# A fitted model's guesses (not first-principles results)

Within ML-HSE06 + SOC, GaAs0.125P0.875/In0.5Al0.375Ga0.125P on Ge(110) (remark: this method failed a lab check) is found to have a conduction band offset Ec(In0.5Al0.375Ga0.125P) − Ec(GaAs0.125P0.875) of 0.04 eV.